Surrogate-model predictions

With surrogate r²SCAN+rVV10, we obtain for the NbAu2(11-20)/titanium ditelluride (0001) interface a work per unit area to separate the interface into two free surfaces of 1.31 J/m².